# Output of a DFT surrogate for materials that may not exist (not simulated directly)

| compound | symmetry | method | result |
|---|---|---|---|
| Na4Ca4Y4Te8SeO3 | P-1, #2 | ML-HSE06 | estimated min. direct gap 2.27 eV |
| lanthanum silver mercury phosphide LaAgHgP2 | P3m1, #156 | ML-r2SCAN | sub-bandgap reflectance 0.372 |
| cerium osmium silicide CeOsSi | P4/nmm, #129 | ML-r2SCAN | reflectivity at 650 nm 47.0 % |
| indium rubidium lead bromide InRbPb2Br8 | R-3, #148 | ML-r²SCAN with spin–orbit coupling | spin-splitting coefficient αCB 0.0000 eV Å |